ML estimates for materials that may not exist (not simulated directly):

| formula | symmetry | case | method | result |
|---|---|---|---|---|
| magnesium chromium zirconium selenide Mg3Cr2Zr3Se12 | P-1 | - | ML-r²SCAN | density ρ 4.80 g/cc |
| lanthanum copper zirconium sulfide La3CuZrS7 | P6_3 | - | ML-r²SCAN | absolute value of the hydrostatic piezoelectric charge coefficient 8.75 pC/N |
| Cs2PbCl6(110) (Fm-3m)/CaMg2N2(0001) (P-3m1) interface | - | - | ML-r2SCAN+rVV10 with HSE06 band edges | conduction-band offset (Cs2PbCl6 minus CaMg2N2) -2.75 eV |
| Ra2SnS3F2 | Pnma | - | ML-r2SCAN+rVV10 and r2SCAN | combined IR intensity of all vibrational modes 2171 km/mol |
| lithium vanadium carbide Li6V10C15 | Im-3m | - | ML-r²SCAN | abs((N_↑ − N_↓)/(N_↑ + N_↓)) at E_F 4.0 % |
| SrLu2Si3O10 | P2_1/m | for T = 300 K | ML-r²SCAN | frequency ω at which the normalized cumulative κ_L reaches 50% 50.4 cm^-1 |
| TaV7 | I4/mmm | - | ML-r²SCAN | longitudinal sound velocity 5.20 km/s |
| K7RaY2B15O30 | R32 | - | ML-r²SCAN | bulk modulus 41 GPa |
| Fr9Na3Cr3MoCl24 | Cm | - | ML-r2SCAN+U | zero-point vibrational energy (ZPVE) 24.8 meV/atom |
| Ba4SrCa3Mg4Se12 | Pnma | - | ML-r2SCAN+rVV10 shifted to the HSE06 gap | absorption threshold for vertical transitions at α = 10 μm⁻¹ 4.05 eV |
| Be5SiC2N2 | Pmmn | - | ML-r²SCAN | rate of change of the band gap with pressure -3 meV/GPa |
| Au(111) (Fm-3m) on a Zr2Si(211) (I4/mcm) substrate, fit 2 | - | - | ML-r2SCAN+rVV10 | Φ(Au) − Φ(Zr2Si) 1.22 eV |
| BaZn5Ag6 intermetallic | P-6m2 | - | ML-r²SCAN | solar absorptance of an opaque sample 22.1 % |
| Ag2CdSnSe2S2 | C2 | interstitial Mg | ML-r2SCAN+rVV10, against HSE06's band edges | depth ΔE of the deepest defect level from the closer of E_c and E_v 0.225 eV |
| NiPd4Ag3 intermetallic | P4/mmm | - | ML-r²SCAN | ε″ (interband, 2 eV) 15.5 |
| hafnium zirconium oxide Hf2ZrO6 | P4_2/mnm | neutral vacant O site (Va_{O}) | ML-r²SCAN | vacancy-induced change in total magnetic moment 0.005 μB |